Formula & Space group & System & Method & Remark & Result \\
\hline
C8H6BrNO3 & P-1, triclinic & - & ML-r²SCAN+rVV10 & - & bulk modulus B_0 15 GPa \\
AlCuCl4 & I4/mmm, tetragonal & - & ML-r²SCAN+U+rVV10 and HSE06 & - & electronic contribution to the dielectric constant 2.7 \\
SnGeSiS6 & P6322, hexagonal & fluorine replacing sulfur (F_S) & ML-DD-RSH-CAM & further charges may be stable & charge-state transition level (1+/0) referenced to the VBM 2.0 eV \\
Te67Sb33 glass & - & - & ML-HSE & a learned potential made the glass & predicted band gap E_g excluding band-tail states 1.1 eV \\
ZnO-GeO2-WO3-In2O3 glass (molar ratio 47.4:24.2:23.2:5.3) & - & - & ML-r²SCAN & a learned potential made the glass & dielectric constant κ (static) 12 \\
Sc2O3-SiO2-HfO2 glass (molar ratio 31.6:48.7:19.7) & - & - & ML-r²SCAN+rVV10 & a learned potential made the glass & density (d) 4.1 g/cm^3 \\
monolayer ZrNCl on Pd(100) & - & - & ML-r²SCAN+rVV10 & - & unrelaxed work of adhesion 0.6 J/m2 \\
Ga(010) on TaN-ended Ta2N(−12−11) (ε-Fe2N structure) & - & - & ML-r²SCAN+rVV10 & this method failed a lab check & interfacial work of separation 2.8 J/m2 \\
Li11ZrP5 & Cm & - & ML-r²SCAN & - & bulk modulus B_0 43 GPa \\
Ag3SbO4 & R3c, rhombohedral & - & ML-r²SCAN & without LO-TO splitting & maximum zone-center phonon frequency (no LO-TO splitting) 694 cm^-1 \\
Co8Si & F-43m, cubic & - & ML-r²SCAN & - & modulus of rigidity 76 GPa \\
In0.4375Ga0.5625As/Al0.9375Ga0.0625As interface, strained to Al0.375Ga0.625P (001) & - & - & ML-HSE06 + spin-orbit coupling & this method failed a lab check & conduction-band offset (Al0.9375Ga0.0625As minus In0.4375Ga0.5625As) 0.1 eV \\